Approximate values from a learned model for real and hypothetical materials (not first-principles results)

Calculations on amorphous CaO/P₂O₅-doped SiO₂ (17.7 mol% CaO and 4.2 mol% P₂O₅) with ML-r2SCAN+rVV10 (remark: a learned potential made the glass) yield a formation energy of -2.99 eV/atom. Calculations on ZrNiAl₂ (Cmcm) with ML-r2SCAN yield a plasma frequency of 3.55 eV. Calculations on Na₂LiCuTe₂ (Ibam) with ML-r2SCAN yield an energy of formation of -0.86 eV per atom. With ML-r2SCAN+rVV10, we obtain for amorphous Ge26Te50S24 (remark: a learned potential made the glass) a density of 4.64 g/cm³. Calculations on NiTiTe₄ (P4/nbm) with ML-r2SCAN+rVV10 yield a plasma frequency of 2.30 eV. With ML-HSE06 + SOC, we obtain for GaP₀.₇₅As₀.₂₅/Ga₀.₈₁₂₅In₀.₁₈₇₅P, coherently strained to (001)-oriented GaAs₀.₈₁₂₅P₀.₁₈₇₅ (remark: this method failed a lab check) an electron barrier from the first layer into the second of 0.05 eV. Calculations on Ba₆ScZnRh (C2/m) with ML-r2SCAN+rVV10 yield a shear modulus of 5.9 GPa. With ML-HSE06 + SOC, we obtain for ZnSe/AlP₀.₄₃₇₅As₀.₅₆₂₅, coherently strained to (001)-oriented Zn₀.₈₇₅Cd₀.₁₂₅Se (remark: this method failed a lab check) a hole barrier from the first layer into the second of -0.31 eV. Calculations on a-Ge₃₉Se₃₉Te₁₆Si₆ with an ML model of a learned potential yield a density of 4.61 g/cm³. Calculations on Ga₀.₁₂₅Al₀.₈₇₅As/ZnS₀.₆₂₅Se₀.₁₂₅Te₀.₂₅, coherently strained to (110)-oriented GaAs with ML-HSE06 + SOC (remark: this method failed a lab check) yield a hole barrier from the first layer into the second of 0.35 eV. With ML-r2SCAN, we obtain for the (100) face of Hg₂AlPSe₂ (Cmc2₁) an ionization potential of 5.67 eV. With ML-r2SCAN with HSE06 band edges, we obtain for a native Ru interstitial in RuTeSe (P2₁/c) (growth conditions most conducive to defect formation) (remark: further charges may be stable) a formation energy with Fermi level in mid gap of 3.08 eV. With ML-r2SCAN+rVV10 with HSE06 band edges, we obtain for tetragonal BaTiO₃(110) with a trigonal ZrSe₂(0001) overlayer a valence offset (film less substrate) of 1.01 eV. Calculations on AlSb(110) with a Pt₃In overlayer with ML-r2SCAN with HSE06 band edges (remark: this method failed a lab check) yield an electron barrier of 1.01 eV. Calculations on O migration by the interstitial mechanism in Zr6Tl2NO3 (P-3m1) (path: the easiest) with ML-r2SCAN on a learned potential's paths yield a migration barrier of 1.38 eV. With ML-r2SCAN+U, we obtain for KLiMoCl₆ (P-31c) a mean electron mass of 5.9 electron masses. Calculations on X2 oxyorthosilicate-structured Y₂SiO₅(−111) covered by Cu(111) with ML-r2SCAN+rVV10 with HSE06 band edges yield an electron barrier of 3.05 eV. Calculations on a-Te₄₈Ge₃₈Sb₁₄ with ML-r2SCAN+D3 (remark: a learned potential made the glass) yield a formation energy of 0.06 eV/atom. With ML-r2SCAN, we obtain for Ra₂PtHfO₆ (Fm-3m) a mean electron mass of 0.47 electron masses. Calculations on ordered Si₀.₇₅Sn₀.₂₅O₂ (P2) with ML-r2SCAN yield an electronic permittivity of 2.66. With ML-r2SCAN, we obtain for Y and Pt on each other's sites in Y2Pt2Cu (Immm) (charge: 0) an energy to exchange two nearby atoms of 3.21 eV. Calculations on amorphous Sn58Hf22Zn20 oxide with ML-r2SCAN (remark: a learned potential made the glass) yield a static dielectric constant of 15.6. With ML-r2SCAN+U, we obtain for InWF₆ (I4/mmm) a hole mass of 7.3 m_e. With ML-HSE06 + SOC, we obtain for Ga₀.₁₂₅Al₀.₈₇₅As/Al₀.₆₂₅Ga₀.₃₇₅As₀.₅₆₂₅Sb₀.₄₃₇₅, coherently strained to (001)-oriented InP (remark: this method failed a lab check) an electron barrier from the first layer into the second of 0.37 eV.